Estimates for ideal, clean interfaces

We ran estimated r²SCAN+rVV10 on orthorhombic YSi(001) on an orthorhombic Pt2Ge3(100) substrate and found that its separation work is 2.8 J/m2.
We ran estimated r²SCAN+rVV10 on trigonal MgBe2N2(10-11) on a scheelite CaWO4(001) substrate and found that its separation work is 0.62 J/m2.
We ran estimated r²SCAN+rVV10 on the PbWO4(101)–Re(0001) interface (remark: this method failed a lab check: a work of adhesion's change between two substrates) and found that its ideal work of separation (W_sep) is 0.81 J/m2.
We ran estimated r²SCAN+rVV10 on P21/m HfTe3(001) on R-3m Sb(0001) and found that its separation work is 0.36 J/m2.
We ran estimated r²SCAN+rVV10 on pyrite-type PdSb2(100) on an orthorhombic PtGe2(110) substrate and found that its separation work is 1.13 J/m2.
We ran estimated r²SCAN+rVV10 on tetragonal FeNi(001) on a cubic CdS(110) substrate (remark: this method failed a lab check: work of separation) and found that its separation work is 1.79 J/m2.
We ran estimated r²SCAN+rVV10 on bcc W(111) on a hexagonal ScB2(10-11) substrate and found that its separation work is 3.52 J/m2.
When Cmcm ZrSi2(001) on Pnma MoGe2(001) is calculated with estimated r²SCAN+rVV10, the separation work is 3.05 J/m2.
When B2 TiTc(110) on a hexagonal Mg(10-11) substrate is calculated with estimated r²SCAN+rVV10, the separation work is 2.53 J/m2.
We ran estimated r²SCAN+rVV10 on fcc Pt(100) on a cubic HoTl(110) substrate and found that its separation work is 4.59 J/m2.
We ran estimated r²SCAN+rVV10 on hexagonal ScB2(10-11) on a fcc Ag(100) substrate and found that its separation work is 2.25 J/m2.
We ran estimated r²SCAN+rVV10 on cubic BaF2(110) on a hexagonal K3Bi(0001) substrate and found that its separation work is 0.43 J/m2.
When orthorhombic BaGeO3(001) on an orthorhombic BaSiO3(001) substrate is calculated with estimated r²SCAN+rVV10, the separation work is 1.21 J/m2.
We ran estimated r²SCAN+rVV10 on tetragonal MnGa(001) on a cubic YB6(110) substrate and found that its separation work is 3.67 J/m2.
We ran estimated r²SCAN+rVV10 on Pnma ScAlO3(100) on I-42d SiO2(100) and found that its separation work is 3.29 J/m2.
When tetragonal TaTe4(100) on a bcc Na(110) substrate is calculated with estimated r²SCAN+rVV10, the separation work is 1.05 J/m2.
When bcc W(100) on an orthorhombic IrSi(010) substrate is calculated with estimated r²SCAN+rVV10, the separation work is 4.64 J/m2.
When cubic TbNiSb(110) on a tetragonal AcOBr(001) substrate is calculated with estimated r²SCAN+rVV10, the separation work is 0.54 J/m2.
When fcc Cu(110) on a trigonal CaSb2O6(10-11) substrate is calculated with estimated r²SCAN+rVV10 (remark: this method failed a lab check: work of separation), the separation work is 1.49 J/m2.
We ran estimated r²SCAN+rVV10 on monoclinic ZrTe3(001) on a defect chalcopyrite ZnIn2Te4(100) substrate (remark: this method failed a lab check: work of separation) and found that its separation work is 0.24 J/m2.
We ran estimated r²SCAN+rVV10 on tetragonal Ta2Se(001) on a bcc K(110) substrate and found that its separation work is 0.67 J/m2.
We ran estimated r²SCAN+rVV10 on Pa-3 CuS2(110) on Pbam Ru5Si3(110) and found that its separation work is 2.89 J/m2.
We ran estimated r²SCAN+rVV10 on orthorhombic Ti3B4(001) on an α-Pt2Si(101) substrate and found that its separation work is 3.52 J/m2.
We ran estimated r²SCAN+rVV10 on tetragonal V3B2(201) on a tetragonal Ta2Se(001) substrate and found that its separation work is 1.28 J/m2.